# Output of a DFT surrogate for known or invented materials (not calculations)

Crystal	Functional	Remark	Energy of formation from the elements [eV atom⁻¹]
a-Fe₅₅Co₂₁Ni₇B₁₇	ML-r²SCAN	a learned potential made the glass	0.02
non-crystalline (ZrO₂)₀.₉₁₂(Al₂O₃)₀.₀₃₆(SiO₂)₀.₀₅₂	ML-r²SCAN+rVV10	a learned potential made the glass	-3.60
non-crystalline (La₂O₃)₀.₃₄₄(Nb₂O₅)₀.₂₅₆(ZnO)₀.₄	ML-r²SCAN+rVV10	a learned potential made the glass	-3.07
amorphous C80H20 at 2.279 g/cm³	ML-r²SCAN+rVV10	a learned potential made the glass	0.40
amorphous Mg66Ni34 oxynitride with 6% N	ML-r²SCAN+rVV10	a learned potential made the glass	-2.26
non-crystalline (ZrO₂)₀.₆₇₄(MgO)₀.₂₃₉(P₂O₅)₀.₀₈₇	ML-r²SCAN+rVV10	a learned potential made the glass	-3.35
non-crystalline (La₂O₃)₀.₃₇₉(TiO₂)₀.₆₂₁	ML-r²SCAN+rVV10	a learned potential made the glass	-3.63
non-crystalline Ag₆Si₂₉Te₁₃S₅₂	ML-r²SCAN+rVV10	a learned potential made the glass	-0.43
non-crystalline (SiO₂)₀.₆₅₈(B₂O₃)₀.₂₆₈(Al₂O₃)₀.₀₇₄	ML-r²SCAN+rVV10	a learned potential made the glass	-2.82
amorphous Nb74Si14Ca12 oxynitride with 32% N	ML-r²SCAN+rVV10	a learned potential made the glass	-2.37
amorphous Ti73Pa14Te13 oxide	ML-r²SCAN+rVV10	a learned potential made the glass	-3.04
non-crystalline (ZrO₂)₀.₈₄₄(Ta₂O₅)₀.₁₁₁(GeO₂)₀.₀₄₄	ML-r²SCAN+rVV10	a learned potential made the glass	-3.45
a-Ti₇₄Pd₁₉Ca₇	ML-r²SCAN	a learned potential made the glass	-0.10
amorphous Al70Si30 oxynitride with 14% N	ML-r²SCAN+rVV10	a learned potential made the glass	-2.83
amorphous Al53Si23Hf15Nb9 oxide	ML-r²SCAN+rVV10	a learned potential made the glass	-3.18
amorphous Si46Al38Ca16 oxynitride with 30% N	ML-r²SCAN+rVV10	a learned potential made the glass	-2.53
non-crystalline Ge₆As₁₆Sb₃₀Te₄₈	ML-r²SCAN+rVV10	a learned potential made the glass	0.05
amorphous Fe93P7 oxynitride with 5% N	ML-r²SCAN+rVV10	a learned potential made the glass	-1.96
amorphous Bi92Al8 oxynitride with 67% N	ML-r²SCAN+rVV10	a learned potential made the glass	-0.51
amorphous As24Ge28Sb20Hf28	ML-r²SCAN+rVV10	a learned potential made the glass	-0.32
a-Co₆₁B₃₀P₉	ML-r²SCAN	a learned potential made the glass	-0.09
non-crystalline (SiO₂)₀.₆₉₃(B₂O₃)₀.₁₅₇(P₂O₅)₀.₁₅	ML-r²SCAN+rVV10	a learned potential made the glass	-2.69
non-crystalline (In₂O₃)₀.₄₈₁(SnO₂)₀.₄₁₅(ZnO)₀.₁₀₄	ML-r²SCAN+rVV10	a learned potential made the glass	-1.76
non-crystalline (Y₂O₃)₀.₄₄(TiO₂)₀.₄(Al₂O₃)₀.₁₆	ML-r²SCAN+rVV10	a learned potential made the glass	-3.63
amorphous Sb49Si26Ge25 oxide	ML-r²SCAN+rVV10	a learned potential made the glass	-1.86
amorphous As50Ag23Ti27	ML-r²SCAN+rVV10	a learned potential made the glass	-0.24
amorphous Zr68Ta18La14 oxide	ML-r²SCAN+rVV10	a learned potential made the glass	-3.58
amorphous Sr20S51Se29	ML-r²SCAN+rVV10	a learned potential made the glass	-0.59
amorphous Al48Si30B22 oxide	ML-r²SCAN+rVV10	a learned potential made the glass	-2.95
non-crystalline (SiO₂)₀.₅₉₂(Al₂O₃)₀.₂₃₂(B₂O₃)₀.₁₃₄(P₂O₅)₀.₀₄₂	ML-r²SCAN+rVV10	a learned potential made the glass	-2.90
non-crystalline (Al₂O₃)₀.₇₆₉(Y₂O₃)₀.₀₈₃(HfO₂)₀.₁₄₈	ML-r²SCAN+rVV10	a learned potential made the glass	-3.33
a-Co₇₂W₁₉B₉	ML-r²SCAN	a learned potential made the glass	0.18